Properties predicted by machine learning for known or invented materials (not first-principles results)

CoP glass (atomic ratio Co:P = 70:30) by ML-r²SCAN (remark: a learned potential made the glass) → average coordination number Z 11
amorphous Fe–Nb–P–N (34 at.% Fe, 6 at.% Nb, 9 at.% P and 51 at.% N) by ML-r²SCAN (remark: a learned potential made the glass) → average coordination number Z 7